ML estimates for known or invented materials.

* SnIr2La5 in I4/mcm, neutral Sn monovacancy (V_Sn), μ_Sn at the Sn-rich limit: ML-r2SCAN meta-GGA defect formation energy 2.91 eV
* Sn2InMgSr in I-4m2, neutral Sn monovacancy (V_Sn), μ_Sn at the Sn-rich limit: ML-r2SCAN meta-GGA defect formation energy 0.30 eV
* Sm11Pt4In9 in Cmmm, neutral Sm vacancy, Sm-rich: ML-r2SCAN meta-GGA defect formation energy 2.01 eV
* Al2Ba4Te2S5 in P4/mbm, neutral Te monovacancy (V_Te), μ_Te at the Te-rich limit: ML-r2SCAN+rVV10 defect formation energy 3.20 eV
* Ru2O in P-3m1, neutral Ru vacancy, Ru-rich: ML-r2SCAN meta-GGA defect formation energy 1.05 eV
* LaAg3Zn2 in P6/mmm, neutral Zn vacancy, Zn-rich: ML-r2SCAN meta-GGA defect formation energy 0.95 eV
* Ta3ScO9 in P2_1/m, neutral Sc monovacancy (V_Sc), μ_Sc at the Sc-rich limit: ML-r2SCAN meta-GGA defect formation energy 14.31 eV
* Sn2CdMgP4 in I-4, neutral P monovacancy (V_P), μ_P at the P-rich limit: ML-r2SCAN meta-GGA defect formation energy 1.93 eV
* OsTeO in P-3m1, neutral O monovacancy (V_O), μ_O at the O-rich limit: ML-r2SCAN meta-GGA defect formation energy 3.33 eV
* LuKCs2Sb2 in Ibam, neutral Cs monovacancy (V_Cs), μ_Cs at the Cs-rich limit: ML-r2SCAN meta-GGA defect formation energy 1.99 eV
* Sr3ZnTe4O16 in P2, neutral O vacancy, O-rich: ML-r2SCAN meta-GGA defect formation energy 1.69 eV
* FeMnZrHf in F-43m, neutral Zr monovacancy (V_Zr), μ_Zr at the Zr-rich limit: ML-r2SCAN meta-GGA defect formation energy 2.32 eV
* LaCuPF10 in P-1, neutral Cu vacancy, Cu-rich: ML-r2SCAN meta-GGA defect formation energy 4.87 eV
* PtY3C in Cmcm, neutral C monovacancy (V_C), μ_C at the C-rich limit: ML-r2SCAN meta-GGA defect formation energy 0.82 eV
* AlCu3O6 in P-1, neutral O monovacancy (V_O), μ_O at the O-rich limit: ML-r2SCAN meta-GGA defect formation energy 1.03 eV
* Sr2ZnNbO6 in I4/m, neutral O vacancy, O-rich: ML-r2SCAN meta-GGA defect formation energy -0.29 eV
* Al2Zn4Sc in P4_2/mnm, neutral Sc monovacancy (V_Sc), μ_Sc at the Sc-rich limit: ML-r2SCAN meta-GGA defect formation energy 2.71 eV
* Cu2YGe in Cmcm, neutral Ge monovacancy (V_Ge), μ_Ge at the Ge-rich limit: ML-r2SCAN meta-GGA defect formation energy 2.53 eV
* SiSeF8 in P1, neutral Si monovacancy (V_Si), μ_Si at the Si-rich limit: ML-r2SCAN meta-GGA defect formation energy 15.14 eV
* Ta7N9 in Immm, neutral N monovacancy (V_N), μ_N at the N-rich limit: ML-r2SCAN meta-GGA defect formation energy 2.38 eV
* Fe4Al3LaN8 in Pm, neutral N monovacancy (V_N), μ_N at the N-rich limit: ML-r2SCAN meta-GGA defect formation energy 1.76 eV
* CdIrGe3 in I4mm, neutral Ir vacancy, Ir-rich: ML-r2SCAN meta-GGA defect formation energy 2.51 eV
* Ga3Ta5 in I4/mcm, neutral Ta monovacancy (V_Ta), μ_Ta at the Ta-rich limit: ML-r2SCAN meta-GGA defect formation energy 2.45 eV
* K9Hg5TlS5 in I-4, neutral S vacancy, S-rich: ML-r2SCAN+rVV10 defect formation energy 3.41 eV
* Pd2USi in Pnma, neutral U monovacancy (V_U), μ_U at the U-rich limit: ML-r2SCAN meta-GGA defect formation energy 2.73 eV
* SrY2Nb6Ir10Rh5 in Pm, neutral Y vacancy, Y-rich: ML-r2SCAN meta-GGA defect formation energy 4.41 eV
* Y2SrSi3O10 in P2_1/m, neutral Sr monovacancy (V_Sr), μ_Sr at the Sr-rich limit: ML-r2SCAN meta-GGA defect formation energy 11.40 eV
* AcLuTe3 in R3m, neutral Te monovacancy (V_Te), μ_Te at the Te-rich limit: ML-HSE06+D3 defect formation energy 3.76 eV
* Mo9Cr2V8 in P321, neutral Mo monovacancy (v_Mo), μ_Mo at the Mo-rich limit: ML-r2SCAN meta-GGA defect formation energy 3.46 eV
* MnSb3Te3 in R-3m, neutral Te vacancy, Te-rich: ML-r2SCAN+D4 defect formation energy 1.48 eV
* PmN in P4/m, neutral Pm monovacancy (V_Pm), μ_Pm at the Pm-rich limit: ML-r2SCAN meta-GGA defect formation energy 7.10 eV
* AgCd2InS4 in Pmn21, neutral Ag vacancy, Ag-rich: ML-r2SCAN meta-GGA defect formation energy 1.48 eV